These calculated values have been blurred a little, so none is exact

Compound, Case, Functional, Remark, Result
HfO2, "S on interstitial sites in charge state -2, monoclinic", approximate HSE06, "r2SCAN's barrier changed by +0.62 eV from the smaller supercell to the larger, so it may not be converged in the cell's size; The r2SCAN search in 240 sites also met a path whose top is at only about 1.2 eV", activation energy for migration (within the (1 0 0) plane) 1.28 eV
wurtzite GaN, As-on-N substitution directly beside the Be-on-Ga substitution, approximate HSE06, As_N–Be_Ga can rearrange into a lower defect, "binding energy, neutral complex from neutral partners 1.72 eV"
α-Al2O3, nearest-neighbor pair of a vacant O site and a Si_Al substitution, approximate HSE06, Si_Al–v_O can rearrange into a lower defect, ε(+3/+2) referenced to the valence band edge 3.37 eV
α-quartz SiO2, interstitial Na atom directly beside Ge occupying one Si site, approximate HSE06, the host may rearrange around Ge_Si–Na_i(-1); the host may rearrange around Na_i(-1), pair binding energy (Ge_Si(0) + Na_i(-1) → Ge_Si–Na_i(-1)) 2.57 eV